Learned estimates of DFT results for materials that may not exist (not first-principles results).

Zr3Co on GaN(10-10) by ML-r2SCAN with HSE06 band edges (remark: this method failed a lab check) => Schottky barrier to the conduction band 0.73 eV
amorphous Ta57Si43 oxynitride with 9% N by an ML model of a learned potential => dens. 5.01 g/cm^3
InP3 on AlGaSb2(001) by ML-r2SCAN with HSE06 band edges (remark: this method failed a lab check) => Schottky barrier to the conduction band 0.48 eV
GaB₄As₅ (I4̄), C_As by ML-HSE06 (remark: further charges may be stable) => (0/−) charge transition level above the VBM 0.04 eV
vendidaite (Al₂(SO₄)(OH)₃Cl·6H₂O) by ML-r2SCAN+rVV10 => effective hole mass 21.5 m₀
monoclinic Hf₂Te(100) contact to trigonal GeO₂(101̄1) by ML-r2SCAN+rVV10 with HSE06 band edges (remark: this method failed a lab check) => Schottky barrier to the conduction band 0.30 eV
Co₅Fe₅O₁₃F (Cc) by ML-HSE06 => predicted Eg 1.77 eV
HfO₂(011) [Pbca]/cubic RuTe₂(100) interface by ML-r2SCAN+rVV10 with HSE06 band edges => VBO (film − the substrate) -2.05 eV
NaCsTe (Pnma), (0 1 3) facet by ML-r²SCAN => surface energy γ 0.26 J/m^2
InAgTl₂F₆ (Fm3̄m), temperature: 300 by ML-r²SCAN => isotropic average of the lattice thermal conductivity tensor at 300 K without isotopic disorder (phonon Boltzmann equation, r2SCAN meta-GGA) 0.58 W/(m K)
orthorhombic InPO₄(001)/cubic ZrOS(110) by ML-r2SCAN+rVV10 (remark: this method failed a lab check) => W_sep 1.45 J/m^2
AuLaO₂ (P6₃/mmc) by ML-r²SCAN => effective hole mass 2.05 m₀
NiMnTeO6 (P42nm) by ML-r2SCAN+U and HSE06 => low-frequency dielectric constant 12.7
Ga2SbAs (I-42d), C on As's site by ML-r2SCAN+rVV10 with HSE06 band edges (remark: further charges may be stable) => (0/−) charge transition level above the VBM 0.02 eV
Sr6Ca18Zn2Ni13Pt12 (P-3m1) by ML-r²SCAN => ΔEf -0.54 eV/atom
WIn₆O₁₂ (R3̄), neutral V_In, in the indium-rich limit by ML-r²SCAN => formation energy 8.00 eV
MgSrF₄ (Cmc2₁), S_F, Δμ at the growth limit of lowest defect ΔHf by ML-r2SCAN with HSE06 band edges (remark: further charges may be stable) => formation energy with the Fermi level at midgap 2.42 eV
RuLaF₇ (P2₁/c) by ML-r²SCAN => compression modulus 39.1 GPa
Ca₃C₃Se (P6̄m2) by ML-r²SCAN (remark: without LO-TO splitting) => highest-frequency Γ mode without LO–TO splitting 1727 1/cm
TiSrO₃ (Pnma), Cl_O by ML-HSE06 (remark: further charges may be stable) => (+/0) charge transition level above the VBM 3.57 eV
Ge₅Ga₂P₆ (Pmc2₁) by ML-r2SCAN+rVV10 => rigidity modulus 40.8 GPa
Ir₅Cu₂Ge₃ (Cmc2₁) by ML-r²SCAN => free-carrier plasma frequency 2.78 eV
UCrKO₆ (P2₁/c) by ML-r2SCAN+U => compression modulus 37.6 GPa
Ga₃In₆Mn₁₅Mg (Cmc2₁) by ML-r²SCAN => rigidity modulus 41.0 GPa